Estimates, from a fitted model

Columns: ML-estimated incompressibility [gigapascals]; ML-estimated total thermal conductivity [W/mK]; ML-estimated Debye characteristic temperature [K]; ML-estimated formation enthalpy [eV atom⁻¹]
TbH₅Se₂O₈ [P2₁2₁2₁, no. 19]: 33.6 1.22 306 -1.47
NdRh2B2C: 197 18.9 375 -0.60
ZrSc2: 65 14.2 316 -0.11
Rb₂SBr₆ [Fm3̄m, no. 225]: 15.8 0.66 140 -0.96
Fe₁.₈Mn₁.₂C: 181 9.1 497 -0.04
Mn3Cr6.25Fe0.75: 157 5.9 501 -0.01
Sm2CdGa2O7: 156 2.96 422 -2.79
Ni₀.₉₆Pt₀.₀₄O: 194 20.2 569 -1.23
CeNiAs: 89 2.94 280 -1.11
V₂ZnS₆ [C2/m, no. 12]: 50 2.93 294 -0.84
Ti₉CdSi₃H₆C₈: 130 18.6 630 -0.65
O5P3: 13.5 4.49 281 -1.98
Nd₆Mg₂₃Se: 42.4 9.4 285 -0.23
CePd₄I: 93 5.4 208 -0.74
Fe₁.₆Mg₀.₄ZrO₄: 156 3.24 494 -2.62
CsCSAs: 12.8 1.20 127 -0.33